Values estimated by a neural network (not calculations).

ML-DFT-r2SCAN run on CoIr3Si4 (P4/mmm, No. 123), (102) surface plane finished: WF = 4.97 eV
ML-DFT-r2SCAN run on SrBa2WO6 (R-3, No. 148) finished: total (electronic + ionic) dielectric constant = 29.3